Predictions of a model fitted to DFT for possibly hypothetical materials (not calculations).

Calculations on Ge5C3As2 in R-3m, #166 with ML-DFT (PBEsol) yield a resistivity at 300 K of 18.6 μΩ cm.

Calculations on platinum gold phosphide (Pt4Au5P) in Amm2, #38 with ML-PBEsol+SOC yield a resistivity at 300 K of 16.0 μΩ cm.

With ML-PBEsol+SOC, we obtain for HgS in P63mc a resistivity at 300 K of 67 μΩ cm.

With ML-r2SCAN meta-GGA, we obtain for Cu2ZnBeDy2P4 in P-3m1, #164 a resistivity at 300 K of 45.4 μΩ cm.